Output of a DFT surrogate for known or invented materials (not calculations):

* KTiTaO5 (Pnma, no. 62): ML-HSE06 predicted energy gap 4.79 eV
* BeZnGeH5 (R3, no. 146): ML-r2SCAN ε_elec from r2SCAN 4.19
* film of Al3Sc(111) on LiTaO3(10−10): ML-r2SCAN+rVV10 with HSE06 band edges electron barrier height 0.79 eV
* Zr (P63/mmc, no. 194), dilute Ag impurity: ML-r2SCAN heat of solution ΔH_sol from the pure element 0.29 eV
* ordered Mg3Al1.5Ga0.5Pd2 (P3m1, no. 156): ML-r2SCAN intraband plasma frequency 5.70 eV
* glassy Zr0.57Si0.37Y0.06Ox: ML-r2SCAN (remark: a learned potential made the glass) ε(0) 13.9
* Zr2CO6(-111) surface (P-1, no. 2): ML-r2SCAN ionization potential 7.29 eV
* RuCuSn4 (I4/mcm, no. 140): ML-r2SCAN intraband plasma frequency 3.76 eV
* K2HgSnTe4 (Pm), interstitial Te, in the growth that favours it most: ML-r2SCAN+rVV10 with HSE06 band edges (remark: further charges may be stable) defect formation energy E^f for a mid-gap Fermi level 0.93 eV
* CaAu2Ge2 (P4/nmm, no. 129): ML-r2SCAN (remark: without LO-TO splitting) top zone-centre optical mode 217 1/cm
* rock salt NaH: ML-r2SCAN+rVV10 hole effective mass mp* 1.36 m0
* amorphous Hf64Lu16Si14Al6 oxide: ML-r2SCAN+rVV10 (remark: a learned potential made the glass) modulus of elasticity in tension 131 GPa
* Zn3CdTe4 (P-43m), Cd on Te's site: ML-r2SCAN+rVV10 with HSE06 band edges (remark: further charges may be stable) transition level ε(0/-) measured from the VBM 1.56 eV
* BaMnSc2S5 (P21/m): ML-r2SCAN average electron effective mass 0.79 m0
* In0.0625Ga0.9375P0.9375Sb0.0625/Al0.9375In0.0625P heterojunction on a (001) GaP substrate: ML-HSE06 with spin–orbit coupling (remark: this method failed a lab check) band offset CBM(In0.0625Al0.9375P) − CBM(In0.0625Ga0.9375P0.9375Sb0.0625) -0.51 eV
* BiGeTe3 (R-3, no. 148), O substituting for Te: ML-HSE06 (remark: further charges may be stable) transition level ε(0/-) measured from the VBM 0.82 eV
* R-3m Al4C3(0001) on F-43m AlP(110): ML-r2SCAN+rVV10 (remark: this method failed a lab check) work of separation W_sep 0.59 J/m^2
* MgFeO3 (Pnma, no. 62), neutral Mg vacancy, Mg-rich regime: ML-r2SCAN+U formation enthalpy 8.27 eV
* MgNi6As4 (P-6m2, no. 187): ML-r2SCAN shear modulus 38.9 GPa
* LaMgPt2Ga2 (P-3m1, no. 164): ML-r2SCAN predicted energy gap 0.00 eV
* TaNb4Si3 (I4/mcm): ML-r2SCAN shear modulus 117 GPa
* V3Ge2 (P4/mbm, no. 127): ML-PBEsol resistivity ρ at 300 K 118 micro-ohm cm
* Ti2Pd6B(110) surface (Fm-3m, no. 225): ML-r2SCAN work function Φ 4.44 eV
* amorphous Si65Sc30Al5 oxide: ML-HSE06 (remark: a learned potential made the glass) predicted gap with tail states 5.63 eV